ML estimates for possibly hypothetical materials:

* cubic K2PoSO6 (Fm-3m, #225): ML-r2SCAN meta-GGA hole mass 0.8 m_e
* Al(001) on NiSi(011) (MnP structure): ML-r2SCAN+rVV10 (remark: this method failed a lab check) work of separation 2.4 J/m²
* (01-12) rhombohedral Y4S5 surface (R-3m, #166): ML-r2SCAN meta-GGA work function 2.9 eV
* amorphous Al0.6Ge0.4O1.24N0.31 in contact with GaN: ML-r2SCAN with hybrid band edges (remark: a learned potential made the glass; this method failed a lab check) electron barrier 1.6 eV
* amorphous Mg72In20Si8 oxide: ML-r2SCAN meta-GGA (remark: a learned potential made the glass) static dielectric constant 11
* P4/mmm CoPt(001) on P63/mmc GaSe(0001): ML-r2SCAN+rVV10 with HSE06 band edges (remark: this method failed a lab check) electron barrier 0.7 eV
* tetragonal Tl2PuOF5 (I4mm, #107): ML-HSE06 hybrid DFT predicted band gap 3.4 eV
* monoclinic KPtAsS2 (P21, #4), Ni replacing Pt (Ni_Pt), Δμ at the growth limit of lowest defect ΔH_f: ML-r2SCAN+rVV10 with HSE06 band edges (remark: further charges may be stable) formation energy with Fermi level in mid gap 0.7 eV
* crystalline PtTa on amorphous Al2O3: ML-r2SCAN meta-GGA (remark: a learned potential made the glass) unrelaxed work of separation 3.1 J/m²
* orthorhombic Sr3US6 (Ima2, #46): ML-r2SCAN+rVV10 electron effective mass 19 electron masses
* Pm-3m SrHg(110) on Fm-3m CdF2(111): ML-r2SCAN+rVV10 with HSE06 band edges (remark: this method failed a lab check) electron barrier 0.0 eV
* monoclinic Rb2NaAl2B4P3S6 (C2/c, #15), temperature: 300: ML-r2SCAN meta-GGA mean lattice thermal conductivity with one isotope of each element at 300 K by the Boltzmann equation in r2SCAN 0.8 W/(m K)
* tetragonal HgIn2SnAs4 (I-42m, #121): ML-r2SCAN meta-GGA bulk modulus 56 GPa
* orthorhombic HgZn2Se3 (Imm2, #44): ML-HSE06 hybrid DFT predicted band gap 1.4 eV
* Si1−xGex (x = 0.53125)/Si1−xGex (x = 0.46875) heterostructure, coherently strained to (001)-oriented Ge: ML-HSE06 with spin–orbit coupling (remark: this method failed a lab check) hole barrier from the first layer into the second 0.0 eV
* bilayer AgInP2Se6: ML-r2SCAN+rVV10 (remark: this method failed a lab check) work of separation 0.27 J/m²